Estimates, from a fitted model

ML-estimated band gap [electron volts]
Cd$_{3}$(SeI)$_{2}$ [#74], 2.3
Ba2Cu(BrSe)2, 1.6
K4Sn(HfSe3)4, 1.5
Cs$_{2}$VCuSe$_{4}$, 1.4
Zn$_{0.03}$Cd$_{0.97}$S, 2.5
Ca3Lu0.0552SbN0.8648O0.06, 1.3
Cd$_{0.59}$Mn$_{0.41}$Ga$_{2}$Se$_{4}$, 2.4
K6CaTe4, 2.7
Ag2Hg2O4Sr, 2.0
Yb$_{0.5}$La$_{1.5}$CdS$_{4}$, 2.2
OsSe1.94S0.06, 1.2
AlClSe$_{0.01}$O$_{0.99}$, 7.2
BaSn$_{0.92}$Fe$_{0.08}$O$_{3}$, 2.9
Rb$_{2}$GaAgTe$_{2}$S, 1.9
YbPrTe2O7, 3.0
Zn1.4Cd0.6Si2As3P, 1.9
EuGaSO, 1.7
RbSe$_{2}$O$_{6}$, 3.8
GeP2, 1.5
Mg$_{0.25}$Hg$_{0.75}$Se, 0.67
Mg0.75Cd2.25N2, 1.0
CuGe$_{0.1}$Ga$_{0.9}$Te$_{2}$, 1.1
CdAs2S4, 2.1
TaNaSe$_{1.6}$S$_{0.4}$O$_{7}$, 4.2